At the ML-DFT (r2SCAN) level, ThTa2O7 (No. 63) (calculated at 300 K) shows a κ_lat without phonon-isotope scattering of 4 W/m-K.

At the ML-DFT (r2SCAN) level, the Al2O3–crystalline Ga3AlN4 interface (remark: a learned potential made the glass) shows a W_sep (unrelaxed) of 2.0 J/m².

At the ML-r2SCAN with HSE06 band edges level, Se_i in BaSeO3 (No. 9) (at the allowed chemical potentials that minimize its formation energy) (remark: further charges may be stable) shows a defect formation energy E^f for a mid-gap Fermi level of 3.2 eV.

According to ML-hybrid DFT (HSE06), Mg_Cu in YBiCu2O2Se2 (No. 99) (remark: further charges may be stable) has a (+/0) CTL above the VBM of 1.2 eV.

At the ML model of a learned potential level, a-Ga-S-Se-Si (28 at.% S, 21 at.% Se and 9 at.% Si, balance Ga) shows a mass density of 3.8 g/cm³.

At the ML-r2SCAN and r2SCAN+rVV10 level, ordered Mg0.25Cd0.5Zn0.25S (No. 121) shows an εs of 8.

At the ML-DFT (r2SCAN) level, MgTi2Ta2N6 (No. 12) shows a G of 152 GPa.

At the ML-HSE06 on a learned potential's paths level, Sb migration by the interstitial mechanism in GeSb (C2/m) (path: the easiest) shows a migration barrier Em of 0.2 eV.

According to ML-DFT (r2SCAN), CaPd2In (No. 62) has an electrical resistivity at 300 K of 19 μΩ cm.

According to ML-r2SCAN+rVV10, phosphorene monolayer supported on Sb (01-12) has a Wad (unrelaxed) of 0.4 J/m².

According to ML-r2SCAN+rVV10, amorphous Si68C32 oxynitride with 60% N (remark: a learned potential made the glass) has an E_form of -1.5 eV per atom.

According to ML-r2SCAN+rVV10, ordered Zr6VI5.5Br5.5 (No. 26) has a ΔEf of -1.3 eV per atom.

According to ML-HSE06 + SOC, GaAs0.8125Sb0.1875/In0.125Al0.875P on InP(001) (remark: this method failed a lab check) has a valence band lineup (GaAs0.8125Sb0.1875 measured from In0.125Al0.875P) of 0.9 eV.

At the ML-DFT (r2SCAN) level, Ca5As2O2 (P4/mmm) shows an estimated band gap of 1.5 eV.

At the ML-r2SCAN+D3 level, a-Se-Te-Al (21 at.% Te and 13 at.% Al, balance Se) (remark: a learned potential made the glass) shows an E_form of -0.2 eV per atom.

According to ML-DFT (r2SCAN), crystalline Hf3MoC4 on amorphous HfSiO4 (remark: a learned potential made the glass) has a W_sep (unrelaxed) of 1.3 J/m².